crystal & symmetry & theory & maximum longitudinal piezoelectric voltage coefficient g_33* [mV m/N] \\
\hline
O9SbSm3W & P63 & ML-r2SCAN & 52 \\